Rough figures, taken from calculations and perturbed at random.

Next is an interstitial copper atom at the interface of Al0.25Ga0.75N grown on (0001)-oriented GaN (2.85×10¹⁴ atoms/cm²), where approximate HSE puts the energy of the interstitial configuration at the interface, measured from the primary interface site at -0.01 eV.
For an interfacial Sn_Ge or Sn_Si defect in the Si0.5Ge0.5/Si(111) heterostructure (1.95×10¹⁴ atoms/cm²) (remark: the alloy is an ordered stand-in), the energy on the substitutional site in the interior of Si relative to the main interface site expected from approximate HSE is about 0.10 eV.
For the Ge/Si0.25Ge0.75(001) heterojunction with an interfacial Ge or Si atom replaced by Se (1.59×10¹⁴ atoms/cm²) (remark: the alloy is an ordered stand-in), we find the approximate HSE energy on the substitutional site in the interior of Ge relative to the main interface site to be about 0.08 eV.
For the ΔE vs. main interface site (replacing Ga, GaN atomic layer 5) for Si in place of Al or Ga at the interface of AlN on GaN(0001) (2.85×10¹⁴ per cm²), the approximate r²SCAN value is about -0.1 eV.
Approximate r²SCAN | magnesium replacing germanium or silicon at the interface of Si0.5Ge0.5 grown on (001)-oriented germanium (1.55×10¹⁴ atoms/cm²) (remark: the alloy is an ordered stand-in) | energy with respect to the main interfacial site when replacing Ge in the first atomic layer of germanium | 0.22 eV
Approximate r²SCAN interstitial energy in the In0.25Ga0.75As interior with respect to the main interface site for an interstitial fluorine atom at the interface of In0.25Ga0.75As grown on (001)-oriented GaAs (1.56×10¹⁴ atoms/cm²): about -0.03 eV.
Using approximate r²SCAN, we find that the substitutional impurity energy on the gallium site in the second atomic plane of In0.25Ga0.75N, referenced to the principal interface site for scandium substituted for gallium or indium at the interface between In0.25Ga0.75N and the GaN(0001) substrate (2.85×10¹⁴ atoms/cm²) (remark: a nearly equal site gives another shift) is about 0.05 eV.
This section concerns tin substituted for aluminum or indium at the interface between In0.5Al0.5As and the InP(001) substrate (1.43×10¹⁴ atoms/cm²), whose relative energy (Al site in bulk-like In0.5Al0.5As vs. main interface site) in approximate r²SCAN is 0.02 eV.
Method: approximate r²SCAN; property: relative energy (In site in bulk-like InP vs. main interface site); structure: iron substituted for gallium or indium at the interface between In0.5Ga0.5As and the InP(001) substrate (1.43×10¹⁴ atoms/cm²); value: about 0.0 eV.
The entry for an interfacial Ga_Ge or Ga_Si defect in the Si0.5Ge0.5/Si(110) heterostructure (1.19×10¹⁴ atoms/cm²) (remark: the alloy is an ordered stand-in) records the approximate r²SCAN E(Si site, 3rd atomic layer of Si) − E(main interface site) as 0.23 eV.
Question: For magnesium substituted for gallium or indium at the interface between In0.5Ga0.5As and the InP(001) substrate (1.43×10¹⁴ atoms/cm²), what is the relative energy (In site in bulk-like In0.5Ga0.5As vs. main interface site) in approximate r²SCAN? Answer: 0.03 eV.
Note that the approximate HSE energy on the substitutional site in the interior of Si relative to the main interface site for an interfacial Te_Ge or Te_Si defect in the Si0.5Ge0.5/Si(110) heterostructure (1.19×10¹⁴ atoms/cm²) (remark: the alloy is an ordered stand-in) is about 0.02 eV.
Property: energy difference, interstitial in the Ge interior minus principal interface site; system: the Cu interstitial at the interface between GaAs and the Ge(001) substrate (1.55×10¹⁴ atoms/cm²) (remark: another sort of site lies lower); approximate r²SCAN value: 0.12 eV.
For interfacial As-site C in the Al0.5Ga0.5As/GaAs(001) heterostructure (1.56×10¹⁴ atoms/cm²), approximate HSE gives the relative energy (As site in bulk-like GaAs vs. main interface site) as 0.26 eV.
[approximate r²SCAN] The substitutional impurity energy on the gallium site in the second atomic plane of Al0.25Ga0.75N, referenced to the principal interface site for Cd in place of Al or Ga at the interface of Al0.25Ga0.75N on GaN(0001) (2.85×10¹⁴ per cm²) is about 0.01 eV.
For the relative energy (As site in bulk-like GaAs vs. main interface site) for Se in place of As at the interface of In0.25Ga0.75As on GaAs(001) (1.56×10¹⁴ per cm²), the approximate HSE value is 0.1 eV.
Question: For tin substituted for gallium or indium at the interface between In0.5Ga0.5As and the InP(001) substrate (1.43×10¹⁴ atoms/cm²), what is the relative energy (In site in bulk-like In0.5Ga0.5As vs. main interface site) in approximate r²SCAN? Answer: about -0.02 eV.
